Machine-learning estimates, not calculations

surrogate DFT-r2SCAN gives Zn_i diffusion in STO (I4/mcm) (tetragonal, +3 charge state) a migration barrier of 1.49 eV.

ML-estimated DFT-r2SCAN predicts that Zr_i diffusion in indium phosphide (+2 charge state) has a migration barrier of 1.46 eV.